Estimates, from a fitted model

For each compound: ML-estimated work function [electronvolts]; ML-estimated thermal conductivity λ [W/(m K)]; ML-estimated Debye temperature Θ_D [K]; ML-estimated volume per atom [Å³]
Na3NdH6 3.1 2.65 429 13.01
Au1 C3 Ga3 Ge3 Ni6 4.8 20.1 342 12.63
Dy4 Ge1 S7 4.6 1.03 292 21.7
Al4 Ho1 3.9 29.1 376 19.20
Ga1 O3 Tm1 4.3 7.3 486 11.73
Y5Si2.37Ge0.63 3.1 1.73 352 24.3
La0.48Ca0.52Dy6 3.2 4.59 160 32.7
BiS 5.1 0.94 165 26.7
Cs1 Fe2 Ge2 2.0 2.12 210 23.5
CePt5.8Pd0.4 (Pm-3m) 4.6 18.4 250 17.26
Mo17 Si31 4.9 34.0 759 13.44
Ca0.22La0.78O6 5.1 1.19 271 15.62
La0.27Sr0.73B6 (Pm-3m) 2.5 21.2 813 10.44
La0.75Ba0.25Al6 3.6 26.4 409 20.4
As1 Mn1 Zr1 3.9 5.5 387 16.47
Pr6Br13 3.8 0.88 164 32.0
Ni0.9Ir0.1Si2 4.9 36.5 474 13.31
Co1 Pd1 S2 (R-3m) 5.1 54 356 15.58
Dy0.96Gd0.04 3.2 7.7 180 31.4
Eu2 Mg1 Si2 2.9 2.02 280 24.9
Bi3 O6 Sc1 4.6 1.38 277 15.52
Nb3.87Ge0.13 4.3 27.2 279 17.93
Ga1 La1 P2 4.0 3.17 346 22.4
BaSr3O (Pm-3m) 2.6 7.7 167 40.0